Formula; Space group; Functional; Remark; Result
Ga5Co2Ir; No. 140; ML-DFT (r2SCAN); -; highest spin moment in any atom-centred sphere 0.72 Bohr magnetons
amorphous Y91B9 oxynitride with 5% N; -; ML-r2SCAN+rVV10; a learned potential made the glass; bond length (mean) 2.252 Å
Ta3AsTe3; No. 176; ML-DFT (r2SCAN); -; elastic tensor component C11 133 GPa
BeGeSe; Pmn21; ML-r2SCAN+rVV10 shifted to the HSE06 gap; -; refractive index n in the crystallographic c direction at λ = 589 nm 3.38